formula, theory, remark, VBO (first layer − the second layer) [eV]
In0.375Al0.625P/In0.0625Al0.9375As0.5P0.5 interface (substrate: GaAs(001)), ML-HSE06 + SOC, this method failed a lab check, -0.1
GaAs0.125P0.625Sb0.25/AlAs0.4375P0.5625 on GaAs(001), ML-HSE06 + SOC, this method failed a lab check, 0.9